Output of a DFT surrogate for real and hypothetical materials (not simulated directly).

ML-r2SCAN run on Ac6Y2Sc2Sn3Se6O12 [C2/c] finished: density ρ = 7.02 g cm⁻³